| Compound | Method | Remark | Ideal work of separation [J/m2] |
|---|---|---|---|
| Rh (111) on a TaC (001) (rock salt type) substrate | ML-r2SCAN+rVV10 | this method failed a lab check | 3.87 |
| Al$_{3}$Sc (111) on an Al$_{2}$O$_{3}$ (11−20) (corundum structure) substrate | ML-r2SCAN+rVV10 | this method failed a lab check | 1.31 |
| CuAu (101) on an Al-terminated LiAlO$_{2}$ (101) (γ-LiAlO2 type) substrate | ML-r2SCAN+rVV10 | this method failed a lab check | 1.16 |
| CuZn (110) on a ZrN (001) (rock salt type) substrate | ML-r2SCAN+rVV10 | this method failed a lab check | 2.17 |
| TiN (001) on a PtCoO$_{2}$ (01−12) (delafossite type) substrate | ML-r2SCAN+rVV10 | this method failed a lab check | 2.16 |
| NiAl (110) on a ZnO (10−10) (wurtzite type) substrate | ML-r2SCAN+rVV10 | this method failed a lab check | 1.67 |
| Cu (001) on a PdSi (111) (MnP type) substrate | ML-r2SCAN+rVV10 | this method failed a lab check | 2.92 |
| TiAl(101) on TaSi2(0001) (C40 structure) | ML-r2SCAN+rVV10 | this method failed a lab check | 4.12 |